Machine-learning estimates, not calculations

estimated r2SCAN+rVV10 gives β-Mo2N(001) deposited on orthorhombic Nb2C(100) a W_sep of 3.9 J/m2.